Surrogate-model predictions

CoB(001) [Pnma] deposited on CuInSe₂(103) [I4̄2d]; estimated r2SCAN+rVV10 (remark: this method failed a lab check: work of separation); work of separation 2.08 J/m²
LuIr₂(110) [Fd3̄m] deposited on Mg₃Nb₆O₁₁(112̄0) [P3̄m1]; estimated r2SCAN+rVV10 (remark: this method failed a lab check: work of separation); work of separation 2.58 J/m²
I41/amd MoB(001) on C2/m Ni3Sn4(001); estimated r2SCAN+rVV10; work of separation 2.75 J/m²
W(100) [Pm3̄n] deposited on Ir₃Si(001) [I4/mcm]; estimated r2SCAN+rVV10; work of separation 6.83 J/m²
RbAu(110) [Pm3̄m] deposited on SnTe(110) [Fm3̄m]; estimated r2SCAN+rVV10; work of separation 0.61 J/m²
La₂O₃(0001) [P3̄m1] deposited on SrSb₂O₆(112̄0) [P3̄1m]; estimated r2SCAN+rVV10; work of separation 1.83 J/m²
TaP(101) [I4₁md] deposited on Hf(101̄1) [P6₃/mmc]; estimated r2SCAN+rVV10; work of separation 5.21 J/m²
ThN(111) [Fm3̄m] deposited on IrGe₄(0001) [P3₁21]; estimated r2SCAN+rVV10; work of separation 3.5 J/m²
TiSi(001) [Pnma] deposited on SrMg₂N₂(0001) [P3̄m1]; estimated r2SCAN+rVV10 (remark: this method failed a lab check: work of separation); work of separation 2.46 J/m²
BiGaO₃(100) [Pcca] deposited on MgSiN₂(010) [Pna2₁]; estimated r2SCAN+rVV10; work of separation 1.97 J/m²
P6/mmm ThNi2(10-10) on P6322 Ni3N(0001); estimated r2SCAN+rVV10; work of separation 3.95 J/m²
I4/mmm Pa(110) on I4/mmm SrGa4(112); estimated r2SCAN+rVV10; work of separation 2.25 J/m²